formula & symmetry & system & method & remark & result \\
\hline
Li2Ag2Hg2SbTeO8 & I-42m, #121 & - & ML-HSE06 + SOC & - & mean electron mass 0.49 m_e \\
Co6Al5Si & Cmmm, #65 & (221) surface & ML-DFT-r2SCAN & - & work function 4.81 eV \\
amorphous Na36Si36Zr14Ti14 oxide & - & - & ML-DFT-r2SCAN & a learned potential made the glass & static dielectric constant 9.1 \\
Li8MgPdPt2 & P-3 & neutral Pt vacancy, Pt-rich & ML-DFT-r2SCAN & - & defect formation energy 2.21 eV \\
Ba2CaTe3 & P-3m1, #164 & - & ML-r2SCAN+rVV10 & - & mean electron mass 0.39 m_e \\
Na2SiS3 & Cc, #9 & Al interstitial (Al_{i}) & an ML model of the study of a defect (r2SCAN, against HSE06's band edges) & further charges may be stable & defect's formation energy in mid-gap, under the growth that favours it 3.15 eV \\
Co7Ir & Fm-3m, #225 & (110) surface & ML-DFT-r2SCAN & - & surface energy 2.61 J/m2 \\
In0.5625Al0.4375As0.375P0.625/Al0.75Ga0.25As0.875Sb0.125 interface, coherently strained to (001)-oriented Ge & - & - & ML-HSE06 + SOC & this method failed a lab check & hole barrier from the first layer into the second -0.26 eV \\